Learned estimates of DFT results for possibly hypothetical materials (not calculations):

When the a-SiO$_{2}$/a-HfO$_{2}$ heterostructure with a ternary oxide interlayer of 50 cation% Ac and 50 cation% V at a cation sheet density of 10.9×10¹⁴ cm⁻² is calculated with ML-r2SCAN (remark: a learned potential made the glass; this method failed a lab check; the HfO2 is largely crystalline), the ΔV$_{T}$ is -0.407 V.
When amorphous SiO$_{2}$/HfO$_{2}$ with a mixed-oxide dipole layer (50% B, 50% Gd) is calculated with ML-r2SCAN (remark: a learned potential made the glass; this method failed a lab check; the HfO2 is largely crystalline), the ΔV$_{T}$ is -0.315 V.
We ran ML-r2SCAN on amorphous SiO$_{2}$/HfO$_{2}$ with a mixed-oxide dipole layer (50% Ta, 50% Gd) (remark: a learned potential made the glass; this method failed a lab check; the HfO2 is largely crystalline) and found that its ΔV$_{T}$ is -0.210 V.
We ran ML-r2SCAN on amorphous SiO2/HfO2 with an oxide layer of 50% Ge and 50% Tb (remark: a learned potential made the glass; this method failed a lab check; the HfO2 is largely crystalline) and found that its ΔV$_{T}$ is -0.209 V.
When amorphous SiO$_{2}$/HfO$_{2}$ with a mixed-oxide dipole layer (75% Sr, 25% B) is calculated with ML-r2SCAN (remark: a learned potential made the glass; this method failed a lab check; the HfO2 is largely crystalline), the ΔV$_{T}$ is -0.986 V.
When amorphous SiO$_{2}$/HfO$_{2}$ with a mixed-oxide dipole layer (50% Hg, 50% Zr) is calculated with ML-r2SCAN (remark: a learned potential made the glass; this method failed a lab check; the HfO2 is largely crystalline), the ΔV$_{T}$ is -0.564 V.
When amorphous SiO$_{2}$/HfO$_{2}$ with a mixed-oxide dipole layer (75% Sr, 25% Ta) is calculated with ML-r2SCAN (remark: a learned potential made the glass; this method failed a lab check; the HfO2 is largely crystalline), the ΔV$_{T}$ is -0.932 V.
When amorphous SiO$_{2}$/HfO$_{2}$ with a mixed-oxide dipole layer (75% In, 25% V) is calculated with ML-r2SCAN (remark: a learned potential made the glass; this method failed a lab check; the HfO2 is largely crystalline), the ΔV$_{T}$ is -0.130 V.
We ran ML-r2SCAN on amorphous SiO$_{2}$/HfO$_{2}$ with a mixed-oxide dipole layer (75% Ca, 25% Sn) (remark: a learned potential made the glass; this method failed a lab check; the HfO2 is largely crystalline) and found that its ΔV$_{T}$ is -0.691 V.
We ran ML-r2SCAN on amorphous SiO2/HfO2 with an oxide layer of 75% Ba and 25% La (remark: a learned potential made the glass; this method failed a lab check; the HfO2 is largely crystalline) and found that its ΔV$_{T}$ is -1.213 V.
We ran ML-r2SCAN on amorphous SiO2/HfO2 with an oxide layer of 75% Nd and 25% Mg (remark: a learned potential made the glass; this method failed a lab check; the HfO2 is largely crystalline) and found that its ΔV$_{T}$ is -0.543 V.
When amorphous SiO$_{2}$/HfO$_{2}$ with a mixed-oxide dipole layer (75% Sr, 25% U) is calculated with ML-r2SCAN (remark: a learned potential made the glass; this method failed a lab check; the HfO2 is largely crystalline), the ΔV$_{T}$ is -0.749 V.
When an amorphous SiO$_{2}$/HfO$_{2}$ gate stack with 10.9×10¹⁴ cations/cm² in its HoO_x dipole layer is calculated with ML-r2SCAN (remark: a learned potential made the glass; this method failed a lab check; the HfO2 is largely crystalline), the ΔV$_{T}$ is -0.340 V.
We ran ML-r2SCAN on amorphous SiO$_{2}$/HfO$_{2}$ with a mixed-oxide dipole layer (75% Ta, 25% Ho) (remark: a learned potential made the glass; this method failed a lab check; the HfO2 is largely crystalline) and found that its ΔV$_{T}$ is -0.132 V.
We ran ML-r2SCAN on SiO$_{2}$/HfO$_{2}$ (amorphous, dipole layer: Na oxide) (remark: a learned potential made the glass; this method failed a lab check; the HfO2 is largely crystalline) and found that its ΔV$_{T}$ is -1.634 V.
We ran ML-r2SCAN on amorphous SiO2/HfO2 with an oxide layer of 50% Al and 50% Tl (remark: a learned potential made the glass; this method failed a lab check; the HfO2 is largely crystalline) and found that its ΔV$_{T}$ is -0.729 V.